Estimated by a model fitted to DFT

At the ML-predicted HSE06 level, Mg occupying one Sc site in the first coordination shell of the Cl_O substitutional defect in cubic Sc2O3 in Ia-3 shows a complex binding energy for total charge +2 of 1.06 eV. At the ML-estimated HSE06 level, interstitial Sn atoms in the 0 charge state in 3C-SiC shows a migration energy of 2.27 eV.